# Values estimated by a neural network

Task: estimate the ML-r2SCAN result for Si₀.₇₁Mg₀.₂₃Sc₀.₀₆OxNy glass (N/(N+O) = 0.14) (remark: a learned potential made the glass).
Answer: energy of formation -2.66 eV atom⁻¹

Q: What does ML-r2SCAN give for amorphous Si61Al25Mg14 oxide (remark: a learned potential made the glass)?
A: The energy of formation is -2.96 eV atom⁻¹.

Q: What does ML-r2SCAN+D3 give for Ge₂₁Sb₇Se₇₂ glass (remark: a learned potential made the glass)?
A: The energy of formation is -0.14 eV atom⁻¹.

Q: What does ML-r2SCAN give for Si₀.₆₃Sc₀.₂Sr₀.₁₇OxNy glass (N/(N+O) = 0.05) (remark: a learned potential made the glass)?
A: The energy of formation is -3.05 eV atom⁻¹.

Q: What does ML-r2SCAN give for Al₀.₆₃Si₀.₃₇OxNy glass (N/(N+O) = 0.28) (remark: a learned potential made the glass)?
A: The energy of formation is -2.45 eV atom⁻¹.

Q: What does ML-r2SCAN+D3 give for amorphous Ge11Sb67Te22 (remark: a learned potential made the glass)?
A: The energy of formation is 0.03 eV atom⁻¹.

Task: estimate the ML-r2SCAN result for amorphous Mg46Si40Al10Ta4 oxide (remark: a learned potential made the glass).
Answer: energy of formation -2.95 eV atom⁻¹

Q: What does ML-r2SCAN give for GaLaTaMgOx glass (Ga:La:Ta:Mg = 54:26:11:9) (remark: a learned potential made the glass)?
A: The energy of formation is -2.78 eV atom⁻¹.